Surrogate-model predictions

1. Ge2As2Te5(0001) grown on indium phosphide (111)A: ML-predicted r2SCAN+rVV10 work of separation 0.4 J/m²
2. titanium trialuminide (101) grown on manganese aluminum (001): ML-predicted r2SCAN+rVV10 work of separation 3.7 J/m²
3. iron platinum (101) grown on lead sulfide (110): ML-predicted r2SCAN+rVV10 (remark: this method failed a lab check: work of separation) work of separation 1.3 J/m²
4. LaCuO3(10-14) grown on Co2MnGa(110): ML-predicted r2SCAN+rVV10 work of separation 3.3 J/m²
5. indium arsenide (110) grown on manganese phosphorus trisulfide (001): ML-predicted r2SCAN+rVV10 work of separation 0.2 J/m²
6. copper(001) coating on iridium monosilicide (011) (MnP type): ML-predicted r2SCAN+rVV10 (remark: this method has passed no lab check, and failed one on pairs that react) work of separation 3.1 J/m²
7. Pmn21 Cu2MgSiS4(010) on P-3m1 SrMg2N2(0001): ML-predicted r2SCAN+rVV10 work of separation 1 J/m²
8. barium indate (100) grown on zinc gallate (100): ML-predicted r2SCAN+rVV10 work of separation 3.5 J/m²